Q: What does ML-r2SCAN meta-GGA give for amorphous Si89La11 oxynitride with 16% N (remark: a learned potential made the glass)?
A: The formation energy is -2.64 eV per atom.